Wherever a method is named below, the value is a machine-learned estimate of what it would give, not a calculation or measurement. Some random noise has been added.

In this work, the association energy (energy released on pairing, with all species neutral) for SiGe (F-43m) with a single Nb atom replacing Si sitting right next to the H_i defect at the ML-HSE06 level is 1.56 eV.
The ML-HSE06 number for the pair stabilization energy (energy saved by combining two neutral defects into a neutral complex) of a defect pair in SiGe, ordered as zinc blende (the real alloy is random) with one Sb atom in place of a host Si atom next to substitutional W on the Ge site is 1.16 eV.
The value we adopt for the ML-r2SCAN best-site segregation energy (interface minus semiconductor interior) of substitutional As at the Hf/Ge(110) interface (remark: an idealized interface) is -1.2 eV.
Note on interstitial Pt at the boundary between Si(110) and a film of CaGe (CrB type) (remark: an idealized interface): minimum segregation energy (interface minus semiconductor interior, at the most favourable site) with ML-r2SCAN is -2.4 eV.
Using ML-r2SCAN, we find that the segregation energy (best interface site versus semiconductor bulk, negative values favour pile-up) for the C interstitial at the amorphous Zr0.6Tm0.4O1.54N0.17/Si(001) interface (remark: an idealized interface; a learned potential made the glass) is about -3.01 eV.
For the K(110)/WSi2(001) (molybdenum disilicide structure) junction incorporating 12.2 atoms/nm² of N (remark: this method has passed no lab check, and failed one on pairs that react), ML-r2SCAN+rVV10 gives the relaxed interfacial work of separation as about 1.6 J/m2.
System: Sb at a site normally held by Si and one B atom in an interstitial position in adjacent positions in the SiGe, ordered as zinc blende (the real alloy is random) lattice; functional: ML-HSE06; binding energy (separated minus paired, all defects neutral): about 0.6 eV.
The ML-HSE06 prediction for the pair binding energy (energy of the isolated neutral defects minus that of the neutral pair) of the nearest-neighbour configuration of interstitial Sc and Sb occupying one N site in BN (F-43m) is about 1.2 eV.
Checked the ML-HSE06 neutral-pair binding energy (positive when the pair is more stable than its separate neutral parts) for the Cr interstitial immediately neighbouring one Ru atom in an interstitial position in bixbyite Sc2O3 and got -0.04 eV.
For substitutional Se on the Si site at the boundary between Si(110) and a film of Ta5B6 (remark: an idealized interface), ML-r2SCAN gives the dopant segregation energy (positive if the dopant prefers the semiconductor interior to every interface site) as -1.8 eV.
In ML-r2SCAN, the interfacial work of separation (both surfaces relaxed, impurity retained by the one that binds it more strongly) associated with the Bi(0001)/wurtzite-type GaN(10-10) interface after the addition of 9.9e14 H atoms per square centimetre (remark: not checked against measurements) is 0.1 J/m2.
[ML-HSE06] The binding energy for a pair of adjacent defects in silicon comprising the Li_Si substitutional defect and the W interstitial (remark: all defects neutral) is about 2.2 eV.
